Approximate values: calculated results with some random noise added.

In the case of Ga_Si in the film at the a-Ti0.50(Si,Ge)0.50/Si0.5Ge0.5 interface (sample 11, site 1, coordination: 2 Ge, 2 Si), the ΔΦBn from approximate r²SCAN (Ansatz, on VASP's structure) is 0.2 eV.
For the ΔΦBn for the B-doped a-Ti0.50Si0.50/Si contact (sample 21, dopant on Si site 1 in plane 3, with 4 Si neighbors), the approximate r²SCAN (VASP, relaxed) value is 0.60 eV.
For reference, the approximate r²SCAN (VASP, relaxed) ΔΦBn for As for Ge in the film (site 11, with 5 Ti, 2 Ge and 1 Si as neighbours) at a contact of amorphous Ti0.50(Si,Ge)0.50 on Si0.5Ge0.5, sample 11 is 0.1 eV.
If approximate HSE06 (Ansatz, unrelaxed) is used for Ga substituting for Si in atomic layer 1 of the interface between amorphous Ti0.50Si0.50 and Si (site 4, coordinated by 4 Ti and 4 Si, sample 3), the resulting ΔΦBn is 0.03 eV.
Turning to the B dopant occupying Si site 1 in layer 3 of an amorphous Ti0.50(Si,Ge)0.50 contact to Si0.5Ge0.5 (2 Ge and 2 Si nearest neighbors, sample 16), the approximate r²SCAN (Ansatz, unrelaxed) ΔΦBn amounts to about 0.18 eV.
Next is substitutional Ga on Si site 1 (2 Ti and 4 Si neighbors) in the film of the amorphous Ti0.50Si0.50/Si contact (sample 6), where approximate HSE06 with spin–orbit coupling puts the ΔΦBn at about 0.1 eV.
The value we adopt for the approximate r²SCAN (VASP, unrelaxed) ΔΦBn of the Ga dopant occupying Si site 1 in layer 3 of an amorphous Ti0.33(Si,Ge)0.67 contact to Si0.5Ge0.5 (1 Ge and 3 Si nearest neighbors, sample 3) is about 0.7 eV.
At the approximate r²SCAN (VASP, relaxed, force limit: 0.01) level, the ΔΦBn for Sb for Si in plane 1 (site 5, with 1 Ti and 4 Si as neighbours) at a contact of amorphous Ti0.50Si0.50 on Si, wide sample 6 is about -0.12 eV.
Next is P for Si in the film (site 8, with 4 Ti and 5 Si as neighbours) at a contact of amorphous Ti0.50Si0.50 on Si, wide sample 4, where approximate r²SCAN (VASP, relaxed) puts the ΔΦBn at 0.00 eV.
Turning to Sb for Si in the film (site 4, with 7 Ti and 3 Si as neighbours) at a contact of amorphous Ti0.50Si0.50 on Si, sample 3, the approximate r²SCAN (VASP, relaxed) ΔΦBn amounts to -0.09 eV.
